Machine-learning estimates, not calculations

Calculations on Pm-3m TiRu(110) on P6322 Ni3N(0001) with surrogate r2SCAN+rVV10 yield a separation work of 4.82 J/m².
Calculations on Im-3m W(110) on Cmcm ScGe(010) with surrogate r2SCAN+rVV10 yield a separation work of 3.18 J/m².